{"formula": "tetragonal Pd2PtZn8", "sg": "I4/mmm, no. 139", "xc": "ML-r2SCAN meta-GGA", "B_0 [GPa]": 133}
{"formula": "orthorhombic PbGe4O9", "sg": "C222_1, no. 20", "xc": "ML-r2SCAN+U", "remark": "without LO-TO splitting", "highest Γ-point phonon frequency [cm⁻¹]": 954}
{"formula": "hexagonal K3As(0001)/cubic LiAlGe(110) heterojunction", "xc": "ML-r2SCAN+rVV10 with HSE06 band edges", "barrier height for holes going from K3As to LiAlGe [eV]": -0.48}
{"formula": "orthorhombic Hf11Mg4V3Co18Rh12", "sg": "Pnnm, no. 58", "xc": "ML-r2SCAN meta-GGA", "estimated E_gap [eV]": 0.00}
{"formula": "tetragonal BaMg2Bi2 (114) surface", "sg": "I4/mmm, no. 139", "case": "from the bulk band edges", "xc": "ML-r2SCAN+rVV10", "VBM depth below vacuum [eV]": 3.58}
{"formula": "RaSi4O9", "sg": "P321", "case": "Si vacancy", "xc": "ML-r2SCAN with HSE06 band edges", "remark": "further charges may be stable", "transition level ε(+/0) measured from the VBM [eV]": 1.56}
{"formula": "cubic K2SnCl6", "sg": "Fm-3m, no. 225", "xc": "ML-r2SCAN+rVV10", "B_0 [GPa]": 18.7}
{"formula": "ZnTe/Cd0.5625Mg0.4375S0.25Se0.75 heterostructure (substrate: ZnTe(110))", "xc": "ML-HSE06 with spin–orbit coupling", "remark": "this method failed a lab check", "barrier height for electrons going from ZnTe to Cd0.5625Mg0.4375S0.25Se0.75 [eV]": -1.03}
{"formula": "tetragonal RbScMgBi2", "sg": "I-4m2, no. 119", "xc": "ML-r2SCAN+rVV10", "modulus of rigidity [GPa]": 12.9}
{"formula": "rhombohedral NiMnTi2O6", "sg": "R3, no. 146", "xc": "ML-HSE06 hybrid DFT", "high-frequency dielectric constant": 5.22}
{"formula": "tetragonal Cr2CoPd9", "sg": "P4/mmm, no. 123", "xc": "ML-r2SCAN meta-GGA", "B_0 [GPa]": 171}
{"formula": "rhombohedral In4CoSn3Te2As6", "sg": "R3m, no. 160", "xc": "ML-r2SCAN+rVV10", "modulus of rigidity [GPa]": 23.3}